Surrogate-model predictions

| crystal | functional | remark | result |
|---|---|---|---|
| CuZn(110) deposited on N-terminated ditantalum nitride (−12−11) | ML-r2SCAN+rVV10 | this method has passed no lab check, and failed one on pairs that react | interface separation energy 2.6 J m⁻² |
| Ti<sub>5</sub>Al<sub>2</sub>C<sub>3</sub>(0001) [R-3m] on tellurium dioxide (100) [P4<sub>1</sub>2<sub>1</sub>2] | ML-r2SCAN+rVV10 | this method failed a lab check: work of separation | work of separation per unit area 6.4 J m⁻² |
| Fm-3m Pb(100) on P4/mmm BaNb4O6(001) | ML-r2SCAN+rVV10 | - | work of separation per unit area 0.8 J m⁻² |
| P63/mcm Zr5Si3(0001) on Fm-3m Ir(111) | ML-r2SCAN+rVV10 | - | work of separation per unit area 4.9 J m⁻² |
| SmRh(100) [Pm-3m] on Co<sub>2</sub>MnSi(111) [Fm-3m] | ML-r2SCAN+rVV10 | - | work of separation per unit area 4.3 J m⁻² |
| Fe(110) on TiSi2(111) (C49 structure) | ML-r2SCAN+rVV10 | this method has passed no lab check, and failed one on pairs that react | interface separation energy 4 J m⁻² |
| calcium(001) deposited on S-terminated Ti<sub>2</sub>SC(0001) | ML-r2SCAN+rVV10 | this method has passed no lab check, and failed one on pairs that react | interface separation energy 2.7 J m⁻² |
| P-3m1 TiSe2(0001) on Pnma TlF3(010) | ML-r2SCAN+rVV10 | this method failed a lab check: work of separation | work of separation per unit area 0.4 J m⁻² |
| trinickel silicide (110) [Pm-3m] on cobalt(0001) [P6<sub>3</sub>/mmc] | ML-r2SCAN+rVV10 | - | work of separation per unit area 4.2 J m⁻² |
| tungsten(110) deposited on lanthanum hexaboride (111) | ML-r2SCAN+rVV10 | this method has passed no lab check, and failed one on pairs that react | interface separation energy 3.4 J m⁻² |
| I4/mmm TiGa3(101) on Cmcm Hf3AlN(001) | ML-r2SCAN+rVV10 | - | work of separation per unit area 2.9 J m⁻² |
| P-6m2 NbN(10-10) on Pnnm PtGe2(101) | ML-r2SCAN+rVV10 | - | work of separation per unit area 1.5 J m⁻² |
| HfRu(110) [Pm-3m] on FeNi(101) [P4/mmm] | ML-r2SCAN+rVV10 | - | work of separation per unit area 4.2 J m⁻² |
| Os(0001) on N-ended Ti3AlN(111) (antiperovskite structure) | ML-r2SCAN+rVV10 | this method has passed no lab check, and failed one on pairs that react | interface separation energy 4.5 J m⁻² |
| Pm-3m VTc(110) on Pm-3m TiRe(111) | ML-r2SCAN+rVV10 | - | work of separation per unit area 5.2 J m⁻² |
| P63/mmc Ho(0001) on Fd-3m LaMg2(100) | ML-r2SCAN+rVV10 | - | work of separation per unit area 2.1 J m⁻² |